{"compound": "lanthanum orthoantimonate", "space_group": "C2/c, No. 15", "method": "ML-HSE06", "predicted Eg [eV]": 4.36}